Within ML-r²SCAN, tetragonal Ca4S5Sn (space group I4/mmm) is found to have an electron effective mass of 0.19 m_0.
orthorhombic AuCrO8V2 (space group Pbcn) was studied in ML-r²SCAN, where its electron effective mass equals 4 m_0.
rhombohedral Cu2F12MnPd3 (space group R3) was studied in ML-r²SCAN+U, where its electron effective mass equals 6 m_0.
Within ML-r²SCAN+rVV10, without spin-orbit coupling, over all directions, monoclinic CuRbS3Te (space group P21/c) is found to have an electron effective mass of 1.0 m_0.
Within ML-r²SCAN, monoclinic La2MgN6SrTi2 (space group P2) is found to have an electron effective mass of 0.6 m_0.
Within ML-r²SCAN+rVV10, monoclinic Rb2N6O4Br2·2H2O (space group P21/c) is found to have an electron effective mass of 11 m_0.
beta-AlLi5O4 was studied in ML-r²SCAN, where its electron effective mass equals 0.6 m_0.
rhombohedral H2C5S2N (space group R-3m) was studied in ML-r²SCAN+rVV10, where its electron effective mass equals 3 m_0.
trigonal AsBaCs4O12Sb3Sr3 (space group P3) was studied in ML-r²SCAN, where its electron effective mass equals 0.5 m_0.
KTlPd2F6 (space group P-1) was studied in ML-r²SCAN, where its electron effective mass equals 3 m_0.
Within ML-r²SCAN+rVV10, rhombohedral In14H27C8N5O7 (space group R32) is found to have an electron effective mass of 0.5 m_0.
Within ML-r²SCAN+rVV10, tetragonal Li3NdOSeTe (space group P4/nmm) is found to have an electron effective mass of 0.5 m_0.
Within ML-r²SCAN, monoclinic BiO3Rb3 (space group P21/c) is found to have an electron effective mass of 2.3 m_0.
Within ML-r²SCAN+U+rVV10, FrKFe2I8 (space group P-1) is found to have an electron effective mass of 18 m_0.
triclinic CaHg2Na6O12Pd3 (space group P1) was studied in ML-r²SCAN, without spin-orbit coupling, where its electron effective mass equals 1.8 m_0.
Within ML-r²SCAN, without spin-orbit coupling, CdIn2As2Br2 (space group Pmn21) is found to have an electron effective mass of 0.13 m_0.
orthorhombic F3NaPb (space group Pna21) was studied in ML-r²SCAN, where its electron effective mass equals 1.3 m_0.
Within ML-r²SCAN+rVV10, tetragonal Ag2CaSe4Si (space group I-42m) is found to have an electron effective mass of 0.20 m_0.
triclinic F5KLiLu (space group P-1) was studied in ML-r²SCAN, where its electron effective mass equals 0.6 m_0.
Within ML-r²SCAN+rVV10, triclinic As6BaSn2Sr6 (space group P-1) is found to have an electron effective mass of 0.7 m_0.
SiO(SO4) (space group P-1) was studied in ML-r²SCAN+U, where its electron effective mass equals 0.6 m_0.
Within ML-r²SCAN, triclinic Al3BCr9NiO23Rh (space group P-1) is found to have an electron effective mass of 13 m_0.
Within ML-r²SCAN+rVV10, monoclinic C6H16GaPO (space group P21) is found to have an electron effective mass of 1.5 m_0.
orthorhombic BaCe2P4Zn (space group Cmcm) was studied in ML-r²SCAN, where its electron effective mass equals 10 m_0.
Within ML-r²SCAN, tetragonal F3RbSr (space group P4/mbm) is found to have an electron effective mass of 0.5 m_0.
triclinic As5H6N2O4 (space group P-1) was studied in ML-r²SCAN+rVV10, where its electron effective mass equals 1.7 m_0.
trigonal CsF6FrTe (space group P31c) was studied in ML-r²SCAN, where its electron effective mass equals 2.0 m_0.
orthorhombic Li2NiO4Si (space group Pna21) was studied in ML-r²SCAN+U, where its electron effective mass equals 25 m_0.
NiRe2O8·4H2O (space group P-1) was studied in ML-r²SCAN+U+rVV10, where its electron effective mass equals 9 m_0.
Within ML-r²SCAN+rVV10, orthorhombic K3La2Se6U (space group Cmm2) is found to have an electron effective mass of 0.7 m_0.
monoclinic BrMoO4Pr (space group P21/c) was studied in ML-r²SCAN, where its electron effective mass equals 3 m_0.
triclinic AgF12Ge2NaNi (space group P-1) was studied in ML-r²SCAN, where its electron effective mass equals 0.6 m_0.